# Neural-network predictions for possibly hypothetical materials

## LaCuI (R-3m)
ML-HSE results
estimated E$_{g}$: 0.00 eV

## OS7 (P1)
ML-HSE results
estimated E$_{g}$: 2.84 eV